Neural-network predictions

LuEuBMoO6 in P2_1 / ML-HSE06, on the structure from r2SCAN+U, of the electrons alone, at long wavelengths / refractive index n: 2.28
MnFe4Zn in P2/c / ML-r2SCAN meta-GGA / J_s: 2.047 T
Cs2KMoF6 in Fm-3m / ML-r2SCAN+U+rVV10 / transverse acoustic velocity: 2.00 km/s
ScCa4C2N in R-3m / ML-HSE06 hybrid DFT / estimated lowest direct bandgap: 1.37 eV